# Learned estimates of DFT results for materials that may not exist (not calculations)

formula, symmetry, theory, ΔEf [eV atom⁻¹]
Mg2ThTi2GeN4, Immm, ML-r2SCAN, -1.38
SrEuCu2S2F2, P4mm, ML-r2SCAN, -2.30
IrTaO4, "I41md, No. 109", ML-r2SCAN+rVV10, -2.11
LiCaVO4, Cmcm, ML-r2SCAN, -2.90